Machine-learning estimates, not calculations

| compound | symmetry | case | theory | remark | result |
|---|---|---|---|---|---|
| low quartz (silicon(IV) oxide) | - | defect pair of a K interstitial and an O-site vacancy (Kᵢ–V_O) | estimated hybrid DFT (HSE06) | - | association energy for V_O[0] + Kᵢ[0] -> (V_O-Kᵢ)[0] (isolated defects minus complex) 1.57 eV |
| yttrium sesquioxide | Ia-3 | Cl–vacancy pair moving on the O sublattice, bixbyite, singly positive | ML-DFT (r2SCAN) | - | migration barrier 2.67 eV |
| bixbyite diindium trioxide | Ia-3 | defect pair of a Cr interstitial and a B-on-In substitution (Crᵢ–B_In) | ML-estimated hybrid DFT (HSE06) | - | association energy for B_In[0] + Crᵢ[2+] -> (B_In-Crᵢ)[2+] (isolated defects minus complex) 1.26 eV |
| β-Ga2O3 | C2/m | La on Ga's site next to Mo on Ga's site | estimated hybrid DFT (HSE06) | - | association energy for neutral pair from neutral constituents (isolated defects minus complex) 0.09 eV |
| 2H-aluminium nitride | - | defect pair of an Y-on-Al substitution and a S-on-N substitution (Y_Al–S_N) | estimated hybrid DFT (HSE06) | - | association energy for neutral pair from neutral constituents (isolated defects minus complex) 0.17 eV |
| beta-trisilicon tetranitride | - | defect pair of a Se-on-N substitution and a C-on-Si substitution (Se_N–C_Si) | ML-hybrid DFT (HSE06) | - | association energy for Fermi level at the valence band maximum (isolated defects minus complex) 1.02 eV |
| 2H-MoS2 | P63/mmc | Hf on Mo's site next to N on S's site | ML-estimated hybrid DFT (HSE06) | - | association energy for Hf_Mo[0] + N_S[0] -> (Hf_Mo-N_S)[0] (isolated defects minus complex) 0.48 eV |
| rock salt magnesium monoxide | - | defect pair of a Re-on-Mg substitution and a Hf-on-Mg substitution (Re_Mg–Hf_Mg) | surrogate hybrid DFT (HSE06) | shallow levels aren't counted | double donor level (2+/1+) above Ev 4.72 eV |
| 4H-SiC | P63mc | Ag on C's site next to Mg on C's site | estimated hybrid DFT (HSE06) | shallow levels aren't counted | triple acceptor level (2-/3-) below Ec 0.48 eV |
| A-type lanthanum sesquioxide | - | defect pair of a F interstitial and a Ti-on-La substitution (Fᵢ–Ti_La) | ML-predicted hybrid DFT (HSE06) | shallow levels aren't counted | double acceptor level (1-/2-) below Ec 0.75 eV |
| polar orthorhombic hafnium(IV) oxide | Pca2₁ | defect pair of a Ni interstitial and a Si-on-Hf substitution (Niᵢ–Si_Hf) | estimated hybrid DFT (HSE06) | - | association energy for neutral pair from neutral constituents (isolated defects minus complex) 1.31 eV |
| ceria (CeO2) | Fm-3m | vacancy of O next to interstitial F | surrogate hybrid DFT (HSE06) | - | association energy for V_O[0] + Fᵢ[1-] -> (V_O-Fᵢ)[1-] (isolated defects minus complex) 0.66 eV |
| aluminum(III) oxide | C2/m | migration of the Mo interstitial, θ-phase, net charge +4 | ML-predicted DFT (r2SCAN) | - | migration barrier 1.73 eV |
| NiSi2 | Fm-3m | W migration by the vacancy mechanism, fluorite-type, on Ni's site, paired with a vacancy of Ni | surrogate DFT (r2SCAN) | - | migration barrier 3.24 eV |
| 2H-tungsten(IV) selenide | P6₃/mmc | defect pair of a Cu interstitial and a W-site vacancy (Cuᵢ–V_W) | ML-hybrid DFT (HSE06) | - | association energy for neutral pair from neutral constituents (isolated defects minus complex) 1.81 eV |
| HfZrO4 | Pc | Be on Zr's site next to a vacancy of O, an ordered alloy | ML-hybrid DFT (HSE06) | shallow levels aren't counted | transition level (4-/5-) above Ev 5.56 eV |
| disilicon dinitride oxide | Cmc2₁ | migration of the C interstitial, orthorhombic, doubly negative | surrogate hybrid DFT (HSE06) | - | migration barrier 2.19 eV |
| monoclinic zirconium(IV) oxide | - | defect pair of a Nb-on-Zr substitution and an In-on-Zr substitution (Nb_Zr–In_Zr) | ML-predicted hybrid DFT (HSE06) | shallow levels aren't counted | donor level (1+/0) below Ec 4.8 eV |
| wurtzite GaN | P63mc | F on N's site next to interstitial C | estimated hybrid DFT (HSE06) | - | association energy for F_N[1+] + Cᵢ[0] -> (F_N-Cᵢ)[1+] (isolated defects minus complex) 2.34 eV |
| gallium(III) antimonide-I | - | defect pair of a Ga-site vacancy and a F-on-Sb substitution (V_Ga–F_Sb) | surrogate hybrid DFT (HSE06) | shallow levels aren't counted | acceptor level (0/1-) above Ev 0.14 eV |
| zinc blende cadmium(II) telluride | - | defect pair of a Sc-on-Cd substitution and a Cu-on-Cd substitution (Sc_Cd–Cu_Cd) | estimated hybrid DFT (HSE06) | - | association energy for neutral pair from neutral constituents (isolated defects minus complex) 1.56 eV |
| zinc monoselenide | F-43m | Zr–vacancy pair moving on the Zn sublattice, zinc-blende, doubly negative | surrogate DFT (r2SCAN) | - | migration barrier 1.66 eV |
| cubic zinc telluride | - | defect pair of a Zn-site vacancy and a Re-on-Zn substitution (V_Zn–Re_Zn) | ML-hybrid DFT (HSE06) | - | association energy for Fermi level in the middle of the gap (isolated defects minus complex) 0.72 eV |
| c-elemental silicon | - | defect pair of a Fe interstitial and a substitutional Se atom (Feᵢ–Se_Si) | ML-hybrid DFT (HSE06) | - | association energy for Fermi level at the conduction band minimum (isolated defects minus complex) 0.57 eV |